Approximate values from a learned model for possibly hypothetical materials (not calculations)

Crystal	Symmetry	Method	Result
SrSi$_2$O$_5$	Pbam	ML-r2SCAN	electronic permittivity by r2SCAN 3.21
Cu$_2$ZnTiSe$_4$	Pmn2$_1$	ML-HSEsol	electronic permittivity 8.5
LaGaNiO$_4$	Cmce	ML-r2SCAN+U and HSE06	electronic permittivity 4.19
Ta$_2$Mo$_3$O$_{14}$	P3	ML-r2SCAN	electronic permittivity by r2SCAN 4.41
Li$_4$GeSiO$_6$	Imm2	ML-HSE06	electronic permittivity 2.65
ScIn2F5	C2/c	ML-r2SCAN0	electronic permittivity 3.44
CaGeTe2	P4/mmm	ML-r2SCAN	electronic permittivity by r2SCAN 21.4
SrBeGeTe$_2$O$_{10}$	P312	ML-r2SCAN	electronic permittivity 3.25
K$_4$Ba$_3$Hf$_4$Te$_{13}$	P4$_2$/ncm	ML-r2SCAN	electronic permittivity by r2SCAN 7.48
TiCO$_4$	Cc	ML-HSE06	electronic permittivity 3.48
SrAgGe$_2$O$_6$	C2/c	ML-HSE06	electronic permittivity 3.87
KGaI$_4$	I4/mcm	ML-HSE06	electronic permittivity 3.73
C$_4$H$_8$MnN$_2$O$_6$	C2/c	ML-HSE06	electronic permittivity 2.38
PbTa$_2$O$_6$ (lead metatantalate)	P$\bar{3}$1m	ML-HSE06, on the structure from r2SCAN	electronic permittivity in HSE06 4.39
La$_3$TaO$_7$	C222$_1$	ML-HSE06	electronic permittivity 4.10
CsKNaAgSe$_2$F$_{12}$	P2$_1$/c	ML-r2SCAN	electronic permittivity 2.27